Ba2BeN4W in Fddd by ML-r2SCAN => static dielectric constant κ 19
β-Al1.5Sc0.5O3/β-Al1.25Ga0.75O3 heterojunction, (001) orientation, at the in-plane lattice constant of β-Al1.25Ga0.75O3 by an ML model of a dielectric-dependent hybrid + SOC (remark: this method failed a lab check) => conduction-band edge of the second layer above that of the first layer -0.5 eV
α-Mg3Sb2(10-11) on an orthorhombic PtGe(001) substrate, fit 2 by ML-r2SCAN+rVV10 (remark: this method failed a lab check) => ideal work of separation (W_sep) 1.2 J m-2
Co2Cu4Ge3Hg3Te12 in Cmm2 by ML-r2SCAN+rVV10 => estimated E_g 0.0 eV